These calculated values have been blurred a little, so none is exact

With approximate DFT-HSE06, we obtain for the V<sub>O</sub>–V<sub>O</sub> pair in MgO a binding energy (positive if they attract) (v_O(0) + v_O(0) → v_O–v_O(0)) of 0.73 eV. With approximate DFT-HSE06, we obtain for the C<sub>O</sub>–In<sub>Ga</sub> pair in monoclinic Ga<sub>2</sub>O<sub>3</sub> (remark: C_O–In_Ga(+4) may not be converged) a binding energy (positive if they attract) (C_O(+4) + In_Ga(0) → C_O–In_Ga(+4)) of -0.91 eV. Calculations on the Al<sub>Si</sub>–As<sub>Si</sub> pair in low quartz (SiO<sub>2</sub>) with approximate DFT-HSE06 yield a transition level above valence band (0/-2) of 5.3 eV. Calculations on the Cd<sub>Ga</sub>–V<sub>Ga</sub> pair in GaP with approximate DFT-HSE06 (remark: Cd_Ga–v_Ga(0) can rearrange into a lower defect; the host may rearrange around Cd_Ga–v_Ga(0); Cd_Ga–v_Ga can rearrange into a lower defect; v_Ga can rearrange into a lower defect) yield a binding energy (positive if they attract) (Cd_Ga(-1) + v_Ga(0) + h⁺ → Cd_Ga–v_Ga(0)) of 2.12 eV. With approximate DFT-HSE06, we obtain for the S<sub>O</sub>–V<sub>Hf</sub> pair in m-HfO<sub>2</sub> (remark: the host may rearrange around S_O–v_Hf(+4); S_O–v_Hf(0) can rearrange into a lower defect; S_O–v_Hf can rearrange into a lower defect) a transition level above valence band (+4/0) of 2.18 eV. With approximate DFT-HSE06, we obtain for the C<sub>N</sub>–Ca<sub>Al</sub> pair in AlN a binding energy (positive if they attract) (Fermi level at mid-gap) of -0.48 eV. Calculations on the N<sub>C</sub>–P<sub>Si</sub> pair in 4H-SiC with approximate DFT-HSE06 yield a binding energy (positive if they attract) (N_C(+1) + P_Si(+1) + 2 e⁻ → N_C–P_Si(0)) of 0.83 eV. Calculations on Si migration by the interstitial mechanism in ZnTe in F-43m (zinc-blende, charge 0) with approximate DFT-HSE06 yield a migration barrier (in all three dimensions) of 0.97 eV. Calculations on the Al<sub>Ge</sub>–As<sub>Ge</sub> pair in tetragonal GeO<sub>2</sub> with approximate DFT-HSE06 (remark: at or just beyond a band edge in HSE06) yield a transition level above valence band (0/-2) of 4.48 eV. Calculations on the F<sub>O</sub>–O<sub>N</sub> pair in sinoite (Si<sub>2</sub>N<sub>2</sub>O) with approximate DFT-HSE06 (remark: the host may rearrange around F_O(0)) yield a binding energy (positive if they attract) (between neutral defects) of 3.24 eV. Calculations on the Si<sub>Ga</sub>–N<sub>i</sub> pair in GaN with approximate DFT-HSE06 yield a binding energy (positive if they attract) (Fermi level at mid-gap) of -0.23 eV. Calculations on C on Al's site next to Mg on Al's site in alpha-Al2O3 in R-3c with approximate DFT-HSE06 (remark: C_Al–Mg_Al(-5) has rearranged away from the named sites; the host may rearrange around C_Al–Mg_Al(-5); some electrons of C_Al–Mg_Al(-5) may be the host's own; C_Al–Mg_Al(-5) may not be converged; C_Al–Mg_Al(-6) can rearrange into a lower defect; C_Al–Mg_Al(-6) has rearranged away from the named sites; the host may rearrange around C_Al–Mg_Al(-6); some electrons of C_Al–Mg_Al(-6) may be the host's own; C_Al–Mg_Al(-6) may not be converged) yield a transition level above valence band (-5/-6) of 8.07 eV. With approximate DFT-r2SCAN, we obtain for Cu diffusing interstitially in Si (neutral charge state, unpaired electrons: 1) (remark: At the lowest form or the saddle a carrier is only weakly bound, and spreads over much of the supercell) a migration barrier (in all three dimensions) of 0.21 eV. Calculations on the Ga<sub>Sn</sub>–Zn<sub>Sn</sub> pair in rutile SnO<sub>2</sub> in #136 with approximate DFT-HSE06 yield a binding energy (positive if they attract) (Ga_Sn(-1) + Zn_Sn(-2) → Ga_Sn–Zn_Sn(-3)) of -0.72 eV. Calculations on the F<sub>O</sub>–Y<sub>Hf</sub> pair in ordered Hf<sub>0.5</sub>Zr<sub>0.5</sub>O<sub>2</sub> in #7 (chemically ordered alloy) with approximate DFT-HSE06 yield a binding energy (positive if they attract) (between neutral defects) of 4.75 eV. With approximate DFT-HSE06, we obtain for the Mg<sub>Si</sub>–Ti<sub>Si</sub> pair in beta-Si<sub>3</sub>N<sub>4</sub> (remark: the host may rearrange around Mg_Si–Ti_Si(+1)) a transition level above valence band (+1/0) of 0.07 eV. Calculations on N on O's site next to N on O's site in monoclinic ZrO2 in P21/c with approximate DFT-HSE06 yield a binding energy (positive if they attract) (N_O(+1) + N_O(+2) → N_O–N_O(+3)) of 3.51 eV. With approximate DFT-HSE06, we obtain for Mn diffusing interstitially in ZnSe (1+ charge state, unpaired electrons: 4) a migration barrier (in all three dimensions) of 0.57 eV. With approximate DFT-HSE06, we obtain for Be on Ga's site next to a vacancy of Ga in zinc-blende GaSb in F-43m (remark: Be_Ga–v_Ga(-1) may not be converged) a transition level above valence band (-1/-2) of 0.36 eV. With approximate DFT-HSE06, we obtain for H migration by the interstitial mechanism in SiGe in F-43m (ordered zinc-blende, charge -1) a migration barrier (in all three dimensions) of 0.77 eV. With approximate DFT-HSE06, we obtain for the Ge<sub>C</sub>–Si<sub>C</sub> pair in cubic diamond (C) a binding energy (positive if they attract) (Ge_C(0) + Si_C(0) → Ge_C–Si_C(0)) of -2.43 eV. Calculations on a vacancy of Zn next to a vacancy of Zn in InGaZnO4 in P2/m (an ordered alloy) with approximate DFT-HSE06 (remark: v_Zn–v_Zn can rearrange into a lower defect; the host may rearrange around v_Zn(+1); a lower state of v_Zn(+1) may be missing) yield a binding energy (positive if they attract) (v_Zn(-2) + v_Zn(+1) → v_Zn–v_Zn(-1)) of 1.53 eV. Calculations on the Sn<sub>Ge</sub>–O<sub>i</sub> pair in Ge with approximate DFT-HSE06 yield a binding energy (positive if they attract) (Fermi level at the conduction band's bottom) of -0.08 eV. With approximate DFT-r2SCAN, we obtain for diffusion of Sc-site Ca via Sc vacancies in bixbyite Sc<sub>2</sub>O<sub>3</sub> in #206 (4- charge state) (remark: The guest and the vacancy have formal charges of one sign, so they may repel, and be kept together only by the definition) a migration barrier (in all three dimensions) of 1.76 eV.